formula, functional, VBM of the film relative to the substrate [eV]
AgAlO2(11-20) [P63/mmc]/BiVO4(11-1) [C2/c] interface, ML-r2SCAN+rVV10 with HSE06 band edges, 0.56
GaF3(10-14) [R-3c]/ScAlN2(010) [Pmc21] [wurtzite (10-10)] interface, ML-r2SCAN+rVV10 with HSE06 band edges, -4.41
I-42d CuGaSe2(101) on I41/amd TiO2(112), ML-r2SCAN+rVV10 with HSE06 band edges, 2.89
YNiSb(110) [F-43m]/KAuO2(011) [Pmmm] interface, ML-r2SCAN+rVV10 with HSE06 band edges, 2.12
P2/c ZnWO4(010) on P4/mmm K2PdCl4(001), ML-r2SCAN+rVV10 with HSE06 band edges, -1.98
NaLuS2(10-11) [R-3m]/CdP2(010) [Pna21] interface, ML-r2SCAN+rVV10 with HSE06 band edges, -1.42
MoO3(100) [Pnma]/Ge(100) [Fd-3m] interface, ML-r2SCAN+rVV10 with HSE06 band edges, -2.92
P-3m1 La2O2S(0001) on P-421m BaSe3(100), ML-r2SCAN+rVV10 with HSE06 band edges, -0.57
P63/mmc Na3Sb(10-10) on F-43m AlP(110), ML-r2SCAN+rVV10 with HSE06 band edges, 1.43
Ca3VN3(001) [Cmcm]/BaWO4(001) [I41/a] interface, ML-r2SCAN+rVV10 with HSE06 band edges, 4.07
"SrTiO3(110) [Pm-3m]/Si(100) [Fd-3m] interface, fit 3", ML-r2SCAN+rVV10 with HSE06 band edges, -2.81
SrHCl(001) [P4/nmm]/AgAlTe2(101) [I-42d] interface, ML-r2SCAN+rVV10 with HSE06 band edges, -1.79